Approximate values: calculated results with some random noise added.

For Be substituting for Ge or Si at the Ge/Si(001) heterointerface (sheet concentration of 1.69×10¹⁴ atoms/cm²), approximate HSE06 hybrid DFT gives the energy on the substitutional site in the interior of Si relative to the main interface site as 1.10 eV.
Property: ΔE (substituting for Si in Si atomic layer 3, relative to the main interface site); system: Bi in place of Ge or Si at the interface of Si0.5Ge0.5 on Si(110) (1.19×10¹⁴ per cm²) (remark: the alloy is an ordered stand-in); approximate HSE06 hybrid DFT value: 0.00 eV.
Note on In_Al or In_Ga at the Al$_{0.25}$Ga$_{0.75}$As/GaAs(001) interface (sheet concentration of 1.56×10¹⁴ atoms/cm²): energy to move the dopant from the main interface site to the Ga site in the third atomic layer of GaAs with approximate r2SCAN meta-GGA is about 0.0 eV.
In the approximate r2SCAN meta-GGA description of Si_Al or Si_Ga at the Al$_{0.25}$Ga$_{0.75}$N/GaN(0001) interface (sheet concentration of 2.85×10¹⁴ atoms/cm²), the energy to move the dopant from the main interface site to the Ga site in the third atomic layer of GaN is about 0.1 eV.
Using approximate r2SCAN meta-GGA, we find that the energy change on moving from the main interface site to an interstitial site in the interior of Si$_{0.75}$Ge$_{0.25}$ for the Si$_{0.75}$Ge$_{0.25}$/Si(110) interface containing F interstitials (sheet concentration of 1.19×10¹⁴ atoms/cm²) (remark: the alloy is an ordered stand-in) is 0.0 eV.
For reference, the approximate r2SCAN meta-GGA energy on the substitutional site in the interior of Si relative to the main interface site for Si$_{0.5}$Ge$_{0.5}$ on (001) Si with Mg substitution for either Ge or Si at the interface (sheet concentration of 1.69×10¹⁴ atoms/cm²) (remark: the alloy is an ordered stand-in) is about 0.46 eV.
For Si_Al or Si_Ga at the Al$_{0.5}$Ga$_{0.5}$As/GaAs(001) interface (sheet concentration of 1.56×10¹⁴ atoms/cm²), the energy change on moving the impurity from the main interface site to the Ga site in the first atomic layer of Al$_{0.5}$Ga$_{0.5}$As expected from approximate r2SCAN meta-GGA is 0.0 eV.
With exchange and correlation described by approximate r2SCAN meta-GGA, the energy for Ge-site substitution in the Si$_{0.75}$Ge$_{0.25}$ interior with respect to the main interfacial site for Si$_{0.75}$Ge$_{0.25}$ on (110) Si with B substitution for either Ge or Si at the interface (sheet concentration of 1.19×10¹⁴ atoms/cm²) (remark: the alloy is an ordered stand-in) is about 0.0 eV.
With exchange and correlation described by approximate r2SCAN meta-GGA, the E(Ga site, 2nd In$_{0.5}$Ga$_{0.5}$As atomic layer) − E(main interface site) for Ge in place of Ga or In at the interface of In0.5Ga0.5As on InP(001) (1.43×10¹⁴ per cm²) is 0.1 eV.
Turning to Se in place of Ge or Si at the interface of Ge on Si0.25Ge0.75(001) (1.59×10¹⁴ per cm²) (remark: the alloy is an ordered stand-in), the approximate r2SCAN meta-GGA energy for Ge-site substitution in the Si$_{0.25}$Ge$_{0.75}$ interior with respect to the main interfacial site amounts to about 0.08 eV.
Evaluating the E(Ge site, 1st atomic layer of Ge) − E(main interface site) for B in place of Ge or Si at the interface of Ge on Si(111) (1.95×10¹⁴ per cm²) with approximate HSE06 hybrid DFT gives 0.02 eV.
For a system consisting of GaAs on Ge(001) with Pb incorporated on Ge sites at the interface (sheet concentration of 1.55×10¹⁴ atoms/cm²), the approximate r2SCAN meta-GGA energy on the substitutional site in the interior of Ge relative to the main interface site is about 0.26 eV.
